We used a machine-learned model to estimate what the named method would give for every value below; these are not calculations or measurements. Some random noise has been added.

For reference, the estimated r2SCAN minimum segregation energy (interface minus semiconductor interior, at the most favourable site) for a single S interstitial sitting between the Zr5Si3 film and the Si(111) surface (remark: an idealized interface) is -5.51 eV.
The binding energy for a complex of the Re_Si substitutional defect and substitutional As on the Si site at nearest-neighbour separation in SiGe, ordered as zinc blende (the real alloy is random) (remark: all defects neutral), according to estimated HSE06, is 1.59 eV.
Estimated HSE06 | SiGe, ordered as zinc blende (the real alloy is random) with La occupying one Ge site sitting right next to a vacancy on the Ge sublattice | neutral binding energy (referenced to the two isolated neutral defects, positive if pairing is favoured) | about 3.4 eV
Turning to the 1NN complex of substitutional F on the O site with interstitial Mn in hexagonal La2O3, the estimated HSE06 neutral-pair binding energy amounts to 0.00 eV.
